Task: estimate the ML-r2SCAN meta-GGA result for CrMgTeO6 [No. 149].
Answer: predicted bandgap volume deformation potential αV 0.57 eV

Q: What does ML-r2SCAN+rVV10 give for Fm-3m Au(100) on Pm-3m RbCaF3(100)?
A: The shortest film–substrate distance is 2.75 Å.

Task: estimate the ML-r2SCAN meta-GGA result for RhSiVS4 [No. 8].
Answer: volume 17.2 A^3/atom

Q: What does ML-r2SCAN meta-GGA give for Al3Sc3C [No. 227]?
A: The ε2^inter(0.75 eV) is 40.0.